YCu5 on InAlAs2(001)
functional: ML-DFT-r2SCAN
interface energy E_int: 0.1 J m-2

Zr2Rh on CdTe(001)
functional: ML-DFT-r2SCAN
interface energy E_int: 0.1 J m-2